Surrogate-model predictions

compound & symmetry & case & method & remark & result \\
\hline
anatase TiO2 & - & C at a site normally held by O in the first coordination shell of La at a site normally held by Ti & surrogate HSE06 & shallow levels aren't counted & transition level for +3/+1 relative to the VBM 3.13 eV \\
diamond cubic Si & - & one Cl atom in an interstitial position in the first coordination shell of a single Pt atom replacing Si & estimated HSE06 & shallow levels aren't counted & +1/0 ionization level above the VBM 0.58 eV \\
β-Si3N4 & - & Fe on Si's site next to P on Si's site & ML-predicted HSE06 & shallow levels aren't counted & E(+1/0) − E_VBM 0.52 eV \\
monoclinic HfO2 & P21/c & Sc in place of one Hf atom paired with substitutional Si on the O sublattice & ML-predicted HSE06 & shallow levels aren't counted & energy of the +1/-1 transition above the valence band top 3.27 eV \\